Estimated by a model fitted to DFT

Q: What does surrogate r2SCAN+rVV10 give for I4/mmm In(110) on P41212 Ti5Si4(100)?
A: The work of separation is 2.2 J/m².

Task: estimate the surrogate r2SCAN+rVV10 result for Pm-3m Ti3InN(100) on I-4 ZnIn2Se4(100) (remark: this method failed a lab check: work of separation).
Answer: work of separation 1.91 J/m²